Machine-learning estimates for possibly hypothetical materials

[ML-r²SCAN shifted to the HSE06 gap] NaBaScF6 [#163]: direct absorption coefficient at 589 nm = 0.0 per μm
[ML-r²SCAN+rVV10 shifted to the HSE06 gap] CsYMnTe3 [#63]: direct absorption coefficient at 589 nm = 0.0 per μm
[ML-r²SCAN+rVV10 shifted to the HSE06 gap] Na5TaWSe8 [#5]: direct absorption coefficient at 589 nm = 7.7 per μm
[ML-r²SCAN+U shifted to the HSE06 gap] CoGeO3 [#148]: direct absorption coefficient at 589 nm = 0.0 per μm
[ML-r²SCAN shifted to the HSE06 gap] RaGe(AsO4)2 [#12]: direct absorption coefficient at 589 nm = 0.0 per μm
[ML-r²SCAN+U+rVV10 shifted to the HSE06 gap] AgMgVI6 [#5]: direct absorption coefficient at 589 nm = 10.1 per μm
[ML-r²SCAN shifted to the HSE06 gap] NpO2(BrO3) [#33]: direct absorption coefficient at 589 nm = 0.0 per μm
[ML-r²SCAN+rVV10 shifted to the HSE06 gap] Cs2Rb4Os3Cl4O8 [#20]: direct absorption coefficient at 589 nm = 0.0 per μm
[ML-r²SCAN shifted to the HSE06 gap] Ba2Al2Se5 [#61]: direct absorption coefficient at 589 nm = 0.0 per μm
[ML-r²SCAN shifted to the HSE06 gap] Rb2Hg2ThS4 [C2/m]: direct absorption coefficient at 589 nm = 0.4 per μm
[ML-r²SCAN+U shifted to the HSE06 gap] Zn4As2H2S5O5 [#58]: direct absorption coefficient at 589 nm = 0.0 per μm
[ML-r²SCAN+rVV10 shifted to the HSE06 gap] Sr2C2S [#166]: direct absorption coefficient at 589 nm = 0.0 per μm
[ML-r²SCAN+rVV10 shifted to the HSE06 gap] C14F8N4Se6 [#2]: direct absorption coefficient at 589 nm = 6.8 per μm
[ML-r²SCAN shifted to the HSE06 gap] Pa(SeO4)2F [#164]: direct absorption coefficient at 589 nm = 0.0 per μm
[ML-r²SCAN shifted to the HSE06 gap] alpha-Bi2Sn2O7 [#9]: direct absorption coefficient at 589 nm = 0.0 per μm
[ML-r²SCAN+rVV10 shifted to the HSE06 gap] NaBaScCl6 [#163]: direct absorption coefficient at 589 nm = 0.0 per μm
[ML-r²SCAN shifted to the HSE06 gap] Ra2SrCu2ZnO6 [#123]: direct absorption coefficient at 589 nm = 0.0 per μm
[ML-r²SCAN+rVV10 shifted to the HSE06 gap] C13H19ClO4 [#4]: direct absorption coefficient at 589 nm = 0.0 per μm
[ML-r²SCAN+U shifted to the HSE06 gap] NiGe4O4F6 [P1]: direct absorption coefficient at 589 nm = 0.0 per μm
[ML-r²SCAN+rVV10 shifted to the HSE06 gap] SrB2Se4 [#70]: direct absorption coefficient at 589 nm = 0.0 per μm
[ML-r²SCAN+rVV10 shifted to the HSE06 gap] C10H11NO4 [#2]: direct absorption coefficient at 589 nm = 0.0 per μm
[ML-r²SCAN+rVV10 shifted to the HSE06 gap] CsRbTeO4 [Pmn21]: direct absorption coefficient at 589 nm = 0.0 per μm
[ML-r²SCAN+U+rVV10 shifted to the HSE06 gap] MnF4 [P21/c]: direct absorption coefficient at 589 nm = 0.0 per μm
[ML-r²SCAN+rVV10 shifted to the HSE06 gap] Cs3Ba2TaO6 [#12]: direct absorption coefficient at 589 nm = 0.0 per μm